# Learned estimates of DFT results for materials that may not exist

ML-DFT (r2SCAN) run on Ta3TlW4O15 (space group No. 14), (010) surface finished: ΔE_CH3* (r2SCAN) = 0.20 eV